Estimates for ideal, clean interfaces

{"compound": "P63mc MoN(10-10) on I4/mmm XeF2(101)", "method": "ML-predicted r2SCAN+rVV10", "remark": "this method failed a lab check: work of separation", "work of separation [J m⁻²]": 3.47}
{"compound": "Pnma Cr3C2(101) on Im-3m W(110)", "method": "ML-predicted r2SCAN+rVV10", "work of separation [J m⁻²]": 5.63}
{"compound": "P63/mcm Nb5N6(0001) on Pnma BaI2(001)", "method": "ML-predicted r2SCAN+rVV10", "remark": "this method failed a lab check: work of separation", "work of separation [J m⁻²]": 1.02}
{"compound": "ScPdSb(100)/CdTe(100)", "method": "ML-predicted r2SCAN+rVV10", "work of separation [J m⁻²]": 1.43}
{"compound": "P63/mmc MoS2(0001) on Pcca BiGaO3(010)", "method": "ML-predicted r2SCAN+rVV10", "work of separation [J m⁻²]": 0.25}
{"compound": "I41/amd Mo2N(101) on I41/amd YSi2(103)", "method": "ML-predicted r2SCAN+rVV10", "work of separation [J m⁻²]": 4.03}
{"compound": "ThO₂(111)/As₂SO₆(001)", "method": "ML-predicted r2SCAN+rVV10", "work of separation [J m⁻²]": 0.54}
{"compound": "Co₂Si(001)/BiOF(001)", "method": "ML-predicted r2SCAN+rVV10", "remark": "this method failed a lab check: work of separation", "work of separation [J m⁻²]": 0.85}
{"compound": "P4/mmm Ba2Nb5O9(001) on R-3m PdCoO2(01-12)", "method": "ML-predicted r2SCAN+rVV10", "work of separation [J m⁻²]": 1.83}
{"compound": "Ag₂O(110)/LaInO₃(100)", "method": "ML-predicted r2SCAN+rVV10", "work of separation [J m⁻²]": 1.25}
{"compound": "SnSe(100) [Pnma]/Sc₂O₂S(0001)", "method": "ML-predicted r2SCAN+rVV10", "work of separation [J m⁻²]": 0.39}
{"compound": "TiGe₂(111)/BaNb₄O₆(100)", "method": "ML-predicted r2SCAN+rVV10", "work of separation [J m⁻²]": 2.33}
{"compound": "NbSe₂(0001)/ScVO₄(100)", "method": "ML-predicted r2SCAN+rVV10", "remark": "this method failed a lab check: work of separation", "work of separation [J m⁻²]": 0.36}
{"compound": "Pnma IrSi(101) on P42/nmc ZrO2(101)", "method": "ML-predicted r2SCAN+rVV10", "remark": "this method failed a lab check: work of separation", "work of separation [J m⁻²]": 1.29}
{"compound": "TiAlN₂(001) [rock salt (100)]/Zn₂SnO₄(010) [spinel (110)]", "method": "ML-predicted r2SCAN+rVV10", "remark": "this method failed a lab check: work of separation", "work of separation [J m⁻²]": 3.81}
{"compound": "KNdTe₂(0001)/LiO(10-12)", "method": "ML-predicted r2SCAN+rVV10", "work of separation [J m⁻²]": 0.83}
{"compound": "Cr₅B₃(112)/TiB(101)", "method": "ML-predicted r2SCAN+rVV10", "work of separation [J m⁻²]": 6.06}
{"compound": "interface between Y(0001) and ruthenium diboride-type OsB₂(110)", "method": "ML-predicted r2SCAN+rVV10", "remark": "this method has passed no lab check, and failed one on pairs that react", "work of separation [J m⁻²]": 4.14}
{"compound": "HfSi₂(010)/IrGe(011)", "method": "ML-predicted r2SCAN+rVV10", "work of separation [J m⁻²]": 3.41}
{"compound": "Rb₂ZnCl₄(001)/WSe₂(0001)", "method": "ML-predicted r2SCAN+rVV10", "work of separation [J m⁻²]": 0.23}
{"compound": "Ir(110)/Cd(0001)", "method": "ML-predicted r2SCAN+rVV10", "work of separation [J m⁻²]": 3.22}
{"compound": "C2/m Pt3Si(110) on P3121 GaPO4(0001)", "method": "ML-predicted r2SCAN+rVV10", "remark": "this method failed a lab check: work of separation", "work of separation [J m⁻²]": 1.81}
{"compound": "CuAl₂(211)/ZrGe₂(001)", "method": "ML-predicted r2SCAN+rVV10", "work of separation [J m⁻²]": 2.09}
{"compound": "Pm-3m CuAu3(110) on Cmce Ga(001)", "method": "ML-predicted r2SCAN+rVV10", "work of separation [J m⁻²]": 2.25}
{"compound": "I-42d CuAlS2(110) on P63/mmc LaSeF(0001)", "method": "ML-predicted r2SCAN+rVV10", "work of separation [J m⁻²]": 1.05}
{"compound": "BaBiO₃(10-1)/MgO(100)", "method": "ML-predicted r2SCAN+rVV10", "work of separation [J m⁻²]": 0.91}
{"compound": "PdTe₂(0001)/AlAs(111)B", "method": "ML-predicted r2SCAN+rVV10", "remark": "this method failed a lab check: work of separation", "work of separation [J m⁻²]": 0.73}
{"compound": "P-3m1 TiTe2(0001) on Fm-3m Al(111)", "method": "ML-predicted r2SCAN+rVV10", "work of separation [J m⁻²]": 0.61}
{"compound": "Cu₂HgSiSe₄(110)/BaTe₂(112)", "method": "ML-predicted r2SCAN+rVV10", "work of separation [J m⁻²]": 0.59}
{"compound": "HfRu(111)/Cu(100)", "method": "ML-predicted r2SCAN+rVV10", "work of separation [J m⁻²]": 3.59}
{"compound": "ScSe(100)/NaAlF₄(010)", "method": "ML-predicted r2SCAN+rVV10", "remark": "this method failed a lab check: work of separation", "work of separation [J m⁻²]": 0.18}
{"compound": "TaO₂(101)/ScAl₃N₄(010) [wurtzite (11-20)]", "method": "ML-predicted r2SCAN+rVV10", "remark": "this method failed a lab check: work of separation", "work of separation [J m⁻²]": 3.01}